ML-r²SCAN+U+rVV10 predicts that RbCoF₆ (space group P1̄) (300 K) has a LTC along the c-axis of 1.0 W m⁻¹ K⁻¹.